{"compound": "amorphous Zn48In24Ga19Sn9 oxide", "method": "ML-r²SCAN", "remark": "a learned potential made the glass", "static relative permittivity ε_r": 13.9}
{"compound": "amorphous Hf30.2Ga5.3O56.8N7.7", "method": "ML-r²SCAN", "remark": "a learned potential made the glass", "static relative permittivity ε_r": 19.5}
{"compound": "amorphous Al27Y6.1Zn4.5La3.3O59.1", "method": "ML-r²SCAN", "remark": "a learned potential made the glass", "static relative permittivity ε_r": 11.9}
{"compound": "amorphous selenium-sulfur (71 at.% Se and 29 at.% S)", "method": "ML-r²SCAN", "remark": "a learned potential made the glass", "static relative permittivity ε_r": 6.74}
{"compound": "amorphous Ga18.2Al9.5Si7.2Sn3O62", "method": "ML-r²SCAN", "remark": "a learned potential made the glass", "static relative permittivity ε_r": 9.2}
{"compound": "amorphous Si28.4B4.3Li2.8O64.5", "method": "ML-r²SCAN", "remark": "a learned potential made the glass", "static relative permittivity ε_r": 4.10}
{"compound": "amorphous Zr68Si28Hf4 oxide", "method": "ML-r²SCAN", "remark": "a learned potential made the glass", "static relative permittivity ε_r": 16.3}
{"compound": "amorphous hafnium-oxygen-hydrogen (65 at.% Hf, 16 at.% O and 19 at.% H, 2.176 g/cc)", "method": "ML-r²SCAN", "remark": "a learned potential made the glass", "static relative permittivity ε_r": 16.7}